Output of a DFT surrogate:

We ran ML-r²SCAN+rVV10 on monoclinic C8H10Ag2N6O4Se (C2/c) and found that its G is 8.3 GPa.